ML estimates for real and hypothetical materials:

Calculations on interstitial As in monoclinic SrGa2As2 (space group P2/m, monoclinic) with ML-HSE06 hybrid DFT (remark: further charges may be stable) yield a (0/-1) level relative to the valence band maximum of 0.21 eV.

With ML-HSE06 hybrid DFT, we obtain for Al on Si's site in Cu2CdSiTe2Se2 (space group Fmm2) (remark: further charges may be stable) a (0/-1) level relative to the valence band maximum of 0.04 eV.